Estimates, from a fitted model

# ML-estimated Debye temperature [kelvins]; ML-estimated thermal conductivity [W m⁻¹ K⁻¹]; ML-estimated shear modulus μ [GPa]
Y3Lu5O12 = 415 7.2 73
Cu3DyCs2S4 = 237 0.75 23.6
TaPt2Si2 = 255 13.0 66
CaSi2Mn2O8 = 534 2.97 52
MnTaGe = 366 5.7 92
Cr6MnO12 = 634 7.3 94
Zn2CrCuSe4 = 236 2.44 23.4
CoSnRu = 318 13.1 62
RhHfC = 324 11.2 99
Pb3Co2Ce3 = 183 1.44 28.7
Cu2.8Ag0.2SbSe4 = 232 1.90 21.5
LuSiSn3 (space group Pm-3m) = 213 23.2 25.9
MgS1.24Sc0.01Sb = 279 1.85 24.1
Fe2In4Ti = 272 6.4 44.7
ZrO2Al (space group #225) = 630 11.1 120
SrCu2As1.95Sb0.05 = 258 13.9 29.4
Zr2HfAl = 267 15.4 43.2
LaFe2 (space group Fd-3m) = 225 8.4 26.1
Co3Sc = 358 25.3 49.6
CsZnBi = 140 1.43 12.6
OSb2 = 228 2.47 25.3
Ti3Al0.91Ga0.09 = 487 7.8 58
CuH30Te4C18 = 236 2.65 5.5
Zr2Ti2O3 = 503 5.7 94
Mg0.98Ga0.02 = 391 99 18.3
Pr0.98Sb0.6885As0.1215Te1.21 = 220 6.0 31.8
La2Sn2Ge3Rh2 = 269 15.8 42.8
Ca0.86Fe0.14O = 582 4.21 69
PdMgS = 305 2.54 38.4
AgAs2Yb (space group P4/nmm) = 223 9.6 33.0
Li0.95Nb0.05 = 293 42.3 4.62
BiNdSeSO = 217 1.24 31.5